Estimates, from a fitted model

# ML-estimated modulus of elasticity [GPa]; ML-estimated average atomic volume [Å³]; ML-estimated Debye temperature Θ_D [K]; ML-estimated thermal conductivity [W/m·K]
Ti0.42Mo0.58C | 497, 10.26, 795, 34.0
In0.91Sn0.09 | 20.8, 26.0, 117, 35.8
Be8Au5 | 154, 11.76, 343, 38.6
PbTiEr | 94, 23.5, 219, 7.2
RuC2 | 415, 9.11, 732, 67
Zn2Li2O3 | 134, 10.29, 518, 6.6
ordered Li1.5Na0.5HfO3 | 156, 10.82, 465, 2.63
YAu5 | 100, 18.97, 188, 36.1